At the ML-r²SCAN level, cubic LiPtAs in F-43m shows a formation energy of -0.57 eV per atom. According to ML-r²SCAN, non-crystalline Si-H (8 at.% H, balance Si, 1.986 g/cc) (remark: a learned potential made the glass) has a static dielectric constant of 13.7. According to ML-HSE06, orthorhombic SnS in Cmcm has an electronic permittivity of 14.0. At the ML-r2SCAN+rVV10 level, the (010) monoclinic Na3PtBi2 surface in P2_1/c shows a work function of 3.19 eV. At the ML-r²SCAN level, the (11-20) trigonal Ta9O surface in P-3m1 shows a work function of 4.58 eV. At the ML-r²SCAN level, Ca2LaCu in P4mm shows a bulk modulus of 26.2 GPa. According to ML-r2SCAN, quasi-harmonic to first order, Al6Si2PbO14 in P-1 has a mean linear thermal expansion at 300 K by r2SCAN of 3.5 10⁻⁶/K. At the ML-HSE06 + SOC level, the InP/AlxGa1−xN (x = 0.75) interface, pseudomorphic on GaN(0001) (remark: this method failed a lab check) shows a hole barrier from the first layer into the second of 1.19 eV. At the ML-r²SCAN level, monoclinic LaBiO4 in P2_1/c (T = 300 K) shows an isotopically pure lattice thermal conductivity of 3.6 W/(m K). According to ML-r²SCAN, Li2Cr3NbS8 in Pmna has an electron effective mass of 1.00 electron masses. At the ML-r2SCAN with HSE06 band edges level, the interface between Ti3Ir and c-BN(001) (remark: this method failed a lab check) shows an electron barrier of 3.38 eV. At the ML-r2SCAN+rVV10 with HSE06 band edges level, Sn(100) on BaSO4(001) (baryte structure) shows an electron barrier of 4.18 eV. At the ML-r²SCAN level, a neutral Hg vacancy in HgGaAlS4 in I-4 (Hg-rich) shows a formation energy of 3.06 eV. According to ML-r2SCAN+rVV10, non-crystalline Hf0.67N0.11H0.22 (2.447 g/cc) (remark: a learned potential made the glass) has a Young's modulus of 140 GPa. According to ML-r2SCAN with hybrid band edges, the a-Nb0.6B0.4O2.1/4H-SiC interface (remark: a learned potential made the glass; this method failed a lab check) has an electron barrier of 0.10 eV. At the ML-r²SCAN level, orthorhombic RbBa2(BO3)Cl2 in F222 shows a hole mass of 4.8 m_e. According to ML-r2SCAN+rVV10 with HSE06 band edges, K2PtS2(001) [Immm] on CaSnO3(01-12) [R-3] has a valence offset (film less substrate) of 2.47 eV. At the ML-r2SCAN+rVV10 level, a film of ZrSe3(001) [P2_1/m] on ZnSiAs2(101) [I-42d], fit 2 (remark: this method failed a lab check) shows a work of separation of 0.29 J/m². At the ML-r2SCAN with HSE06 band edges level, the interface between YIr2 and Si(111) (remark: this method failed a lab check) shows an electron barrier of 0.54 eV. According to ML-r2SCAN+rVV10, tetragonal BaMn2As2 in I4/mmm has a mean lattice thermal conductivity with one isotope of each element at 300 K by the Boltzmann equation in r2SCAN of 4.2 W/(m K). According to ML-r2SCAN+D3, non-crystalline Si0.28S0.72 (remark: a learned potential made the glass) has an estimated gap without tail states of 3.09 eV. According to ML-r²SCAN, the (21-30) hexagonal ScN surface in P6_3mc has a surface energy of 1.78 J/m². According to an ML model of a learned potential, amorphous Al68Sb32 oxynitride with 29% N has a density of 4.02 g/cm³. According to ML-r²SCAN, amorphous Si67Y16Mg10Ti7 oxide (remark: a learned potential made the glass) has an estimated gap with tail states of 3.48 eV. At the ML-r2SCAN+rVV10 with HSE06 band edges level, Pr_Ca in orthorhombic Ca2MnTe3 in Cmc2_1 (remark: further charges may be stable; 4f levels left out) shows a transition level above valence band (+1/0) of 2.28 eV. At the ML-r2SCAN+rVV10 level, non-crystalline Si0.5Mg0.33Al0.17O1.585 (remark: a learned potential made the glass) shows a formation energy of -3.02 eV/atom. According to ML-r²SCAN, orthorhombic Ca3Pt4Sb4 in Amm2 has an estimated band gap of 0.00 eV. According to ML-r²SCAN, cubic TaHfFeGa in F-43m has a formation energy of -0.15 eV per atom. At the ML-r2SCAN+rVV10 level, monoclinic TaMoTe4 in Pm shows a formation energy of -0.36 eV per atom. At the ML-r²SCAN level, cubic TiCrRuSi in F-43m shows an estimated band gap of 0.00 eV. At the ML-HSE06 + SOC level, the In0.125Al0.5Ga0.375N/In0.0625Al0.6875Ga0.25N interface, pseudomorphic on Al0.375Ga0.625N(10−10) (remark: this method failed a lab check) shows an electron barrier from the first layer into the second of 0.39 eV. According to ML-r²SCAN, the (01-12) rhombohedral FeTe2PbSe6 surface in R3c has an ionization energy of 5.09 eV.